Machine-learned estimates follow: all values approximate what the named method would give, and none is a calculation or measurement. Some random noise has been added.

The short answer is that the ML-HSE06 sequential binding energy (energy with which the preformed neutral cluster holds one further neutral interstitial) for a complex of one vacancy and two Te on adjoining lattice sites in germanium after capturing an extra F atom between lattice sites is about 1.6 eV.
ML-HSE06 | the nearest-neighbour pair of Re on a host lattice site and Re on the Ge sublattice in Ge (remark: all defects neutral) | defect-pair binding energy | 1.9 eV
For the pair dissociation energy (energy needed to split the neutral pair into isolated neutral defects) of the 1NN complex of the C_Si substitutional defect with the Cd-on-Si substitution in silicon, ML-HSE06 yields about 0.90 eV.
As for the nearest-neighbour configuration of interstitial Fe and Ta on the Si sublattice in Si (Fd-3m) (remark: all defects neutral), the defect-defect binding energy with ML-HSE06 comes out at 1.8 eV.
The ML-HSE06 functional places the complex binding energy (sum of the two neutral formation energies minus that of the neutral pair) for a complex of the W_Ge substitutional defect and Ca occupying one Ge site at nearest-neighbour separation in Ge at 1.8 eV.
The interstitial detachment energy (cost of moving the added interstitial far from the cluster, all species neutral) that ML-HSE06 assigns to a single H interstitial held at a dopant-vacancy complex of composition Al4V in Si is 1.8 eV.
Based on ML-HSE06, the defect-pair binding energy for the first-neighbour pair formed by the Li_i defect and the Al interstitial in Ge (remark: all defects neutral) is estimated at 0.87 eV.
For one Ru atom in an interstitial position held at the vacancy-centred B4V cluster in Ge (Fd-3m) (remark: all defects neutral), the interstitial trapping energy at the ML-HSE06 level of theory is about 3.6 eV.
For the H_Ge substitutional defect as a nearest neighbour of Cd occupying one Ge site in SiGe, the neutral complex binding energy expected from ML-HSE06 is 1.6 eV.
System: C substituting for Ge adjacent to Sb on the Ge sublattice in germanium; functional: ML-HSE06; neutral-state binding energy: 0.4 eV.
The ML-HSE06 number for the pair binding energy (energy of the isolated neutral defects minus that of the neutral pair) of the 1NN complex of the Pt interstitial with the Pd_i defect in Si (Fd-3m) is 1.1 eV.
According to ML-HSE06, the neutral-pair binding energy for Sn at a site normally held by Ge directly beside S substituting for Ge in SiGe equals about 0.54 eV.
The ML-HSE06 number for the pairwise binding energy of germanium containing the Sb-on-Ge substitution and a single Au interstitial as nearest neighbours (remark: all defects neutral) is 0.52 eV.
The defect-pair binding energy (all species neutral, positive for attraction) for Si (Fd-3m) containing an interstitial Pt atom and an interstitial Pd atom as nearest neighbours, according to ML-HSE06, is 1.12 eV.
